| Crystal | Symmetry | Case | Theory | Remark | Energy of formation of the defect with the Fermi energy at the gap centre, in the growth limit that favours it [eV] |
|---|---|---|---|---|---|
| Y3IrO6 | R-3 | interstitial Ni | an ML model of the study of a defect (r2SCAN, against HSE06's band edges) | further charges may be stable | 3.19 |